Estimates, from a fitted model

Columns: ML-estimated room-temperature thermal conductivity [W/(m K)]; ML-estimated formation energy [eV per atom]
Cd0.98Mn0.02S2: 2.01 -0.50
Rb3AlSe3: 0.67 -1.41
Ce2Bi2Se7: 0.70 -1.21
K0.06Rb0.94MgBO3: 2.08 -2.73
Ti0.963Re0.037: 17.0 -0.04
Au2S3: 3.08 0.00
Be0.23Zn0.77Se: 5.5 -0.88
FeAsS3: 3.12 -0.36
Mn5C4O18: 6.4 -1.61
Hf9S2: 2.30 -0.68
Cs2Ba3S4: 0.86 -2.01
CuCr0.8Sn1.2S4: 1.24 -0.62
Fe0.17Hf0.3Zr0.7Se2: 1.43 -1.39
Sr2CaFe2O6: 3.88 -2.59
Rb2SnSb2: 0.95 -0.42
Ba2LiInO4: 1.87 -2.48
Al0.88B0.12N: 11.2 -1.55
Ti5P3O10: 2.91 -2.75
La3FeO6: 3.03 -3.27
Ca2La2SbN5: 2.64 -1.10
Al1.99ZnGa0.01O4: 10.8 -3.06
CsSc7Se11: 1.79 -1.90
NaAg3Se2 (C2/m): 0.357 -0.42
SbGeTe3 (R-3): 0.72 -0.13